Values estimated by a neural network for known or invented materials.

ML-r2SCAN run on (100)-oriented cubic nitrate of potash surface (#212) finished: surface energy per unit area = 0.2 J/m^2
ML-r²SCAN+rVV10 run on monoclinic In2Tl2Rb (#12) finished: formation energy from the elements = -0.2 eV per atom
ML-r²SCAN+rVV10 run on (100)-oriented tetragonal ordered Cd0.6Hg0.4Se surface (#119), from the bulk band edges finished: ionization energy = 5.7 eV
ML-r2SCAN run on crystalline Ta3NbC4/HfO2, interfacial oxygen 2 nm⁻² (remark: a learned potential made the glass) finished: unrelaxed work of separation = 3.7 J/m^2
ML-r2SCAN run on crystalline WZrC2/HfO2, interfacial oxygen 7 nm⁻² (remark: a learned potential made the glass; this method failed a lab check) finished: metal gate effective work function = 4.0 eV
ML-HSE06 with spin–orbit coupling run on GaAs–GaAs1−xPx (x = 0.0625) heterointerface, pseudomorphic on AlP0.75Sb0.25(001) (remark: this method failed a lab check) finished: VBO (GaAs − GaAs0.9375P0.0625) = 0.0 eV
ML-r²SCAN+rVV10 run on tetragonal Mn3Hf5Si7 (#141) finished: K_0 = 155 GPa
ML-r²SCAN and r²SCAN+rVV10 run on monoclinic ordered AgBTe1.5Se0.5 (#5) finished: total (electronic + ionic) dielectric constant = 11
ML-r2SCAN run on hexagonal Hf4BN3 (#186) finished: formation energy from the elements = -1.6 eV per atom
ML-HSE06 with spin–orbit coupling run on Al0.375Ga0.625N/In0.25Al0.1875Ga0.5625N on Al0.0625Ga0.9375N(10−10) (remark: this method failed a lab check) finished: CBO (In0.25Al0.1875Ga0.5625N − Al0.375Ga0.625N) = -0.8 eV
ML-HSE06 run on hexagonal lithium niobite (#194), Cl incorporated on the O sublattice (Cl_O) (remark: further charges may be stable) finished: (0/−) defect level above the top of the valence band = 2.0 eV
ML-r²SCAN+rVV10 run on amorphous silicon zinc oxide (Zn/(Si+Zn) = 0.27) (remark: a learned potential made the glass) finished: formation energy per atom = -2.7 eV per atom
ML-r²SCAN+rVV10 run on orthorhombic ordered Cd0.25Zn0.75O (#31) finished: K_0 = 143 GPa
ML-r2SCAN run on MgNiGe (P-62m), (10-11) surface finished: surface energy per unit area = 1.2 J/m^2
ML-r2SCAN run on tetragonal Cr6FeIr5C12 (#99), neutral C vacancy (V_C), C-rich finished: E_form = 0.2 eV
ML-r2SCAN run on (01-1)-oriented triclinic MoNbZrLaN4 surface (#2) finished: surface energy per unit area = 1.4 J/m^2